1. orthorhombic Nb8O9N7 in No. 25: ML-DFT (r2SCAN) bulk modulus 199 GPa
2. tetragonal indium phosphate (InPO4) in No. 141, (1 0 1) facet, from the bulk band edges: ML-hybrid DFT (HSE06) ionization potential 8.1 eV
3. tetragonal ordered AgIn0.5Ga0.5Te2 in No. 82, Sn atom occupying an In lattice site: ML-r²SCAN+rVV10 with HSE06 band edges (remark: further charges may be stable) transition level above valence band (+1/0) 0.8 eV
4. Cd(0001) on orthorhombic perovskite-structured NaTaO3(001): ML-r²SCAN+rVV10 (remark: this method failed a lab check) work of separation 0.5 J/m²
5. trigonal Ca4PoTe3Se3 in No. 149: ML-DFT (r2SCAN) mean electron mass 0.4 electron masses
6. cubic gallium(III) oxide (Ga2O3) in No. 206, neutral missing O atom, at the O-rich extreme: ML-DFT (r2SCAN) defect formation energy 5.0 eV
7. triclinic ordered Mo0.875W0.125Ge2O6(1 -1 0) in No. 1: ML-DFT (r2SCAN) surface energy 0.8 J/m²
8. monoclinic ordered Sr0.25Ca0.75B4Te1.75S5.25 in No. 12: ML-DFT (r2SCAN) shear modulus 12 GPa
9. monoclinic FeAu2Sn2 in No. 15: ML-DFT (r2SCAN) resistivity at 300 K 50 μΩ cm
10. ScSe on GaN(000-1): ML-DFT (r2SCAN) interface energy -0.1 J/m²
11. orthorhombic Mg8IrP2 in No. 71: ML-DFT (r2SCAN) estimated band gap 0.0 eV
12. orthorhombic Cs2BrClF8 in No. 71: ML-hybrid DFT (HSE06) estimated band gap 4.9 eV